Surrogate-model predictions

Formula & Method & Remark & Work of separation per unit area [J m⁻²] \\
\hline
SiTe2 (01-11) (P-3m1)/ZnAs (100) (Pbca) junction & ML-predicted r2SCAN+rVV10 & this method failed a lab check: work of separation & 0.4 \\